Crystal	Space group	Case	Functional	Remark	Midgap formation energy [eV]
cubic Li3GaO3	I-43m, cubic	lithium vacancy, in the growth that favours it most	ML-r²SCAN with HSE06 band edges	further charges may be stable	1.0